| Crystal | Symmetry | Method | V_d |
|---|---|---|---|
| CsAuTe₃ | C2/c | ML-r²SCAN+rVV10 shifted to the HSE06 gap | 5.16 |
| Ra₃WO₆ | P4₁22 | ML-r²SCAN shifted to the HSE06 gap | 27.4 |
| CaMgAlPN₄ | P3₁ | ML-r²SCAN shifted to the HSE06 gap | 36.1 |
| Na₃BeH₅ | I4/mcm | ML-r²SCAN shifted to the HSE06 gap | 28.0 |
| TlErP₂Se₆ | P2₁ | ML-r²SCAN+rVV10 shifted to the HSE06 gap | 8.5 |
| Cd₂CrNb₂O₈ | P1̄ | ML-r²SCAN+U shifted to the HSE06 gap | 13.2 |
| Zn₂TaN₃ | Cmc2₁ | ML-r²SCAN shifted to the HSE06 gap | 19.3 |
| Pu₃ThO₈ | Pm3̄m | ML-r²SCAN shifted to the HSE06 gap | 18.8 |
| VSeF₃ | Pnma | ML-r²SCAN shifted to the HSE06 gap | 8.2 |
| KNaTiF₆ | F4̄3m | ML-r²SCAN shifted to the HSE06 gap | 56.3 |
| Se18H14Ga | P21 | ML-r²SCAN+rVV10 shifted to the HSE06 gap | 7.6 |
| CsNpBr6 | R-3m | ML-r²SCAN+U shifted to the HSE06 gap | 7.6 |
| Cs₂HfICl₅ | P4̄2m | ML-r²SCAN+rVV10 shifted to the HSE06 gap | 25.3 |
| P4H10BrN | Pnma | ML-r²SCAN+rVV10 shifted to the HSE06 gap | 26.1 |
| Mg[B(OH)₄]Cl | P4/n | ML-r²SCAN shifted to the HSE06 gap | 73 |
| Se₂H₂CaO₄ | P4₃2₁2 | ML-r²SCAN+rVV10 shifted to the HSE06 gap | 31.6 |
| Na₂BaTiO₄ | I4̄2m | ML-r²SCAN shifted to the HSE06 gap | 37.9 |
| Na₂SrThF₈ | I4̄m2 | ML-r²SCAN shifted to the HSE06 gap | 94 |
| Na₂Al₂Si₃O₁₀ | Fdd2 | ML-r²SCAN shifted to the HSE06 gap | 76 |
| C₁₄H₉NOS | P2₁ | ML-r²SCAN+rVV10 shifted to the HSE06 gap | 10.8 |
| Y₁₆Zr₁₅SiO₅₆ | R3̄m | ML-r²SCAN shifted to the HSE06 gap | 39.9 |
| Sr2Mg3F10 | C2/m | ML-r²SCAN shifted to the HSE06 gap | 118 |
| SrKFeF₇ | Cc | ML-r²SCAN+U shifted to the HSE06 gap | 16.9 |
| K₂NaCrCl₆ | Fm3̄m | ML-r²SCAN+U+rVV10 shifted to the HSE06 gap | 27.5 |
| LiInI₂ | R3m | ML-r²SCAN+rVV10 shifted to the HSE06 gap | 9.2 |
| La₂TeS₂Cl₄O₇ | Pm | ML-r²SCAN shifted to the HSE06 gap | 26.2 |
| InSiBO₅ | P3₁ | ML-r²SCAN shifted to the HSE06 gap | 61.3 |
| Sb₂GaPaI₆ | R3 | ML-r²SCAN+rVV10 shifted to the HSE06 gap | 6.3 |
| NaMnTiO₆ | P3̄1c | ML-r²SCAN shifted to the HSE06 gap | 6.3 |
| Li2BeI4 | Pnma | ML-r²SCAN shifted to the HSE06 gap with spin–orbit coupling | 25.8 |
| CsLa(ZrO₃)₂ | C2/c | ML-r²SCAN+U shifted to the HSE06 gap | 40.3 |
| GeCCl₆ | Fmmm | ML-r²SCAN+rVV10 shifted to the HSE06 gap | 29.0 |